A fitted model's guesses for materials that may not exist (not calculations)

ML-DFT (r2SCAN) predicts that TiCaSb2 [I41/amd] has a predicted band gap of 0.0 eV.

ML-DFT (r2SCAN) gives the (101) surface of Sr4AlRuO8 [Cmmm] (from the bulk band edges) an ionization potential of 4.2 eV.

ML-DFT (r2SCAN) predicts that the (20-21) surface of ZnPdHo [P-62m] has a surface energy of 1.3 J/m2.

ML-r²SCAN+rVV10 predicts that Pmn21 Ag3PSe4(110) on P-6m2 TaN(11-20), fit 2 (remark: this method failed a lab check) has a work of separation of 2.3 J/m².

ML-DFT (r2SCAN) predicts that CdAg4Ge2S7 [Cc] has an electronic permittivity of 6.6.

ML-r²SCAN+rVV10 with HSE06 band edges gives a Sb_Sn center in SnHg2GeP4 [I-4] (remark: further charges may be stable) a transition level above valence band (+1/0) of 0.6 eV.

ML-r²SCAN+rVV10 with HSE06 band edges gives Ir(001) on MgWO4(−111) (wolframite structure) an electron barrier of 1.3 eV.

ML-r²SCAN+rVV10 predicts that P2/c Lu2WO6(001) on top of I-42d copper gallium sulfide (103) (remark: this method failed a lab check) has a work of separation of 1.3 J/m².

ML-r²SCAN+rVV10 predicts that Ga2AlIO4 [P4/mmm] has a bulk modulus of 133 GPa.

ML-r²SCAN and HSE06 gives Sr10Cu6SiNi3O21 [Cm] a static dielectric constant of 13.

ML-hybrid DFT (HSE06) gives the (114) surface of Ba2SrFe6Te6O24 [I-4] (from the bulk band edges) an ionization potential of 6.6 eV.

ML-r²SCAN+rVV10 gives Dy2SrS4 [Pnma] a shear modulus of 36 GPa.

ML-r²SCAN+rVV10 gives Fm-3m CaS(100) on C2/m BiSe2(100) (remark: this method failed a lab check) a work of separation of 0.5 J/m².

ML-DFT (r2SCAN) predicts that Ni4Ba3MnSi4 [P63/mmc] has a formation energy of -0.5 eV/atom.

ML-DFT (r2SCAN) predicts that a dilute Zn solute in fcc Mg has a heat of solution from its element of 0.0 eV.

ML-DFT (r2SCAN) predicts that PtZn on top of a-Al2O3 (remark: a learned potential made the glass; this method failed a lab check) has an effective work function of 4.3 eV.